Properties predicted by machine learning for materials that may not exist (not calculations):

| Crystal | Symmetry | Case | Method | Remark | Result |
|---|---|---|---|---|---|
| Cu15O16 | P-3m1 | (20-21) slab | ML-r2SCAN | - | work function φ 5.74 eV |
| CdMg2O8V2 | Cmce | - | ML-r2SCAN | without LO-TO splitting | highest optical phonon frequency at Γ 931 1/cm |
| N3TaW | R3c | - | ML-r2SCAN | - | bulk modulus B 312 GPa |
| Cr on Si(110) | - | - | ML-r2SCAN with HSE06 band edges | this method failed a lab check | n-type barrier height 0.45 eV |